Estimates, from a fitted model

Columns: ML-estimated highest Γ-point phonon frequency [cm⁻¹]; ML-estimated formation enthalpy [eV/atom]; ML-estimated temperature of fusion [K]; ML-estimated Debye temperature θ_D [K]; ML-estimated atomic volume [Å³]
Gd3CO is 379, -1.53, 2026, 300, 19.24
AuClS2 is 440, -0.13, 536, 150, 23.5
Pt0.9Tl0.1 is 181, -0.02, 1764, 220, 15.55
MgHg2CuO6 is 738, -0.83, 998, 270, 12.90
Pt0.96Ba23.04Si136 is 464, -0.22, 1327, 420, 20.3
Cd2Se is 159, -0.36, 990, 170, 24.8
EuY2O4 is 566, -3.76, 2321, 420, 14.83
Cs2Sr(IrO3)2 is 684, -1.59, 1409, 250, 16.72
Ni3Bi2Ge2 is 257, -0.15, 883, 220, 17.54
Na9CdB3S10 is 965, -1.05, 931, 270, 21.3
Ca2In2O5 (space group Ima2, orthorhombic) is 681, -2.48, 1997, 400, 14.17
Ba2Fe0.07Ni0.93Te0.91O6 is 749, -2.25, 1813, 350, 13.73
BaMo0.12Fe1.88Se3 (space group Pnma, orthorhombic) is 302, -1.02, 1327, 200, 24.8
SrTi(GeO3)3 is 937, -2.45, 1588, 450, 13.48
RbLi0.04Ag0.96N2 is 1560, 0.14, 687, 190, 21.8
K2BaCr2O8 is 929, -2.29, 1227, 300, 15.71
Ce6Hg2C3Br3 is 451, -1.06, 1533, 210, 24.6
RbNbV2O8 is 1009, -2.55, 1331, 330, 15.98
SmAg3Br6 is 192, -1.17, 736, 120, 28.5
LaBiCo is 204, -0.58, 1373, 200, 24.6
Te3OF2 is 587, -1.14, 680, 190, 21.0
Na4VZn2Pd2N7 is 943, -0.28, 1072, 370, 13.58
KScCr2O8 is 968, -2.27, 1210, 320, 15.57
Ni2YSbO6 is 714, -2.12, 2141, 520, 11.35
Rb2Pd0.6Pt0.4C2 is 1929, -0.06, 1105, 190, 26.4
Os0.14Co0.86As2 is 341, -0.30, 1385, 440, 15.61
YCIr (space group C2/m, monoclinic) is 885, -0.62, 2186, 310, 16.07
TmSc3O6 is 699, -3.95, 2521, 580, 12.21
W2Te8I (space group I422, tetragonal) is 259, -0.04, 926, 140, 32.2
NaInAg2Se3 is 231, -0.56, 971, 170, 24.7
BaSc2NiO5 is 783, -3.09, 2231, 440, 12.59
TmBiS3 is 308, -1.26, 1434, 220, 23.9